Machine-learning estimates, not calculations

Within ML-estimated HSE06, a complex of the N interstitial and substitutional As on the S site at nearest-neighbour separation in zinc-blende ZnS [F-43m] is found to have a binding energy in the neutral charge state of 1.22 eV.
The Nb_Ga-Ti_Ga complex in zinc-blende GaAs was studied in surrogate HSE06, where its binding energy of the pair in charge state +2 equals -0.14 eV.
Lu on Al's site next to Y on Al's site in w-AlN was studied in ML-estimated HSE06, where its energy released by the reaction Lu_Al(0) + Y_Al(0) → Lu_Al–Y_Al(0) equals -0.11 eV.
Si on O's site next to a vacancy of Zr in monoclinic ZrO2 [P21/c] was studied in surrogate HSE06, where its binding energy of the pair in charge state 0 equals 5.99 eV.
Interstitial F with one Lu atom in place of a host Ga atom as its nearest neighbour in CuAu-type InGaAs2 (an ordered alloy) was studied in ML-estimated HSE06, where its binding energy (positive if they attract) (Lu_Ga(0) + F_i(+1) → Lu_Ga–F_i(+1)) equals 0.33 eV.
A single W atom replacing In and one Lu atom in place of a host Zn atom on neighbouring sites in crystalline InGaZnO4, with Ga and Zn ordered in rows was studied in estimated HSE06, where its binding energy of the complex formed via Lu_Zn(+1) + W_In(+2) → Lu_Zn–W_In(+3) equals -0.45 eV.
Within ML-estimated HSE06, the Fe_In-N_O pair in bixbyite In2O3 is found to have a stabilization energy of the pair in Fe_In(0) + N_O(+4) → Fe_In–N_O(+4) of 0.87 eV.
Within ML-estimated HSE06, a complex of Mn substituting for Al and the H interstitial at nearest-neighbour separation in theta-Al2O3 is found to have a fixed-charge binding energy for Mn_Al(-1) + H_i(+1) → Mn_Al–H_i(0) of 0.98 eV.
The O_C-Cr_i pair in C [Fd-3m] was studied in ML-HSE06, where its neutral binding energy equals 5.52 eV.
N on O's site next to interstitial Ni in anatase TiO2 was studied in ML-estimated HSE06, where its binding energy in the neutral charge state equals 1.95 eV.
Within ML-HSE06, Sr replacing a Ga atom next to W substituting for Ga in monoclinic Ga2O3 is found to have a binding energy (attraction positive) for Sr_Ga(-1) + W_Ga(0) → Sr_Ga–W_Ga(-1) of 0.08 eV.
Within ML-estimated HSE06, the Li_Ga substitutional defect and the V_Ga defect side by side in wurtzite GaN [P63mc] is found to have a binding energy of the neutral pair of 1.85 eV.
Within estimated HSE06, a complex of Na on the Si site and Sb on the Si site in α-quartz SiO2 is found to have a binding energy (attraction positive) for Na_Si(+1) + Sb_Si(+1) → Na_Si–Sb_Si(+2) of 0.32 eV.
As on O's site next to interstitial N in HfZrO4 [Pc] (an ordered alloy) was studied in ML-HSE06, where its binding energy (positive if they attract) (As_O(+3) + N_i(+1) → As_O–N_i(+4)) equals 1.56 eV.
Ag at a B site paired with Zr substituting for B in cubic BN was studied in ML-predicted HSE06, where its binding energy (positive if they attract) (Ag_B(0) + Zr_B(+1) → Ag_B–Zr_B(+1)) equals 0.98 eV.
Within ML-estimated HSE06, the nearest-neighbour pair of the Na-on-Y substitution and Nb on the Y sublattice in cubic Y2O3 [Ia-3] is found to have a E_B (neutral) of 6.96 eV.
Within ML-predicted HSE06, the 1NN complex of substitutional Nb on the Mo site with a single W atom replacing Mo in 2H-MoS2 [P63/mmc] is found to have a binding energy evaluated at the conduction band's bottom of -0.13 eV.
Within ML-estimated HSE06, the first-neighbour pair formed by one Cu atom in an interstitial position and one Pd atom in place of a host Si atom in diamond cubic Si is found to have a binding energy (Fermi level at the conduction band's bottom) of 1.05 eV.
Within ML-estimated HSE06, the In_Zn-Sr_Zn pair in wurtzite ZnO [P63mc] is found to have a binding energy (positive if they attract) (Fermi level at mid-gap) of -0.03 eV.
Within ML-predicted HSE06, N on Te's site next to Sb on Zn's site in zinc-blende ZnTe is found to have a binding energy when E_F lies at mid-gap of 0.94 eV.
I on Si's site next to vanadium (V, which isn't a vacancy) on Si's site in 4H-SiC [P63mc] was studied in estimated DFT-HSE06, where its binding energy (positive if they attract) (between neutral defects) equals 1.24 eV.
Hf on La's site next to interstitial C in rhombohedral LaAlO3 was studied in ML-predicted HSE06, where its binding energy (attraction positive) for Hf_La(+1) + C_i(-2) → Hf_La–C_i(-1) equals 1.35 eV.
Within estimated HSE06, Li occupying one Si site adjacent to the H interstitial in β-Si3N4 [P63/m] is found to have a binding energy of the complex formed via Li_Si(-3) + H_i(-1) → Li_Si–H_i(-4) of -1.09 eV.
Within ML-predicted HSE06, the nearest-neighbour pair of one P atom in place of a host O atom and La on the Hf sublattice in HfO2 [Pca21] is found to have a binding energy of the +4 complex of 1.39 eV.
A complex of I at an O site and a Cl interstitial in rutile GeO2 [P42/mnm] was studied in ML-predicted HSE06, where its Fermi-level-dependent binding energy at mid-gap equals -0.06 eV.
The In_Ge-La_Ge pair in diamond-cubic Ge [Fd-3m] was studied in estimated HSE06, where its Fermi-level-dependent binding energy at the valence band's top equals 0.92 eV.
Within ML-predicted HSE06, the Br_O-Ga_Mg complex in rock-salt MgO is found to have a stabilization energy of the pair in Br_O(-1) + Ga_Mg(-1) → Br_O–Ga_Mg(-2) of 0.95 eV.
Within estimated HSE06, Na on the Sr sublattice with P at a site normally held by Ti as its nearest neighbour in tetragonal SrTiO3 is found to have an energy gain upon Na_Sr(-1) + P_Ti(-1) → Na_Sr–P_Ti(-2) of -0.09 eV.
Within ML-predicted HSE06, the P_O substitutional defect in the first coordination shell of the Zr_Sn substitutional defect in rutile SnO2 [P42/mnm] is found to have a complex binding energy, P_O(0) + Zr_Sn(0) → P_O–Zr_Sn(0) of -0.05 eV.